Estimates, from a fitted model

ML-estimated energy gap [electron volts]:
As0.1Ge0.9: 0.67
As2S2.76Se0.24 (P21/c): 2.26
PdSiSe: 0.83
Na2CsP: 1.03
LaGaNiS4: 1.54
EuYAgS3: 2.06
Li0.23Zn0.5Ga0.5Ge1.77N3 (Cmc21): 3.27
InAgGe2.6Si0.4Se8: 1.86
Ag2Se0.95O0.05: 0.38
ScTlTe0.5Se1.5: 0.84
Cs2ZnTe2: 3.12
Rb0.8Cs0.2NiCl3: 3.33
BaAs2Sn: 0.67
K2Bi2Sb2S9: 1.55
CsFeS1.9O0.1: 1.31
Li2SiPbS4: 2.65
Fe2TeS4: 0.90
strontium thioaluminate: 4.96
VCoO4: 1.60
Zn2Ge0.1Si0.9: 1.00
Ca2MgP2: 2.07
Mn0.3Mg0.7Cr2S4 (No. 227): 1.52
Sr2LiAlS4: 3.93
Rb4PbCl6 (No. 167): 4.32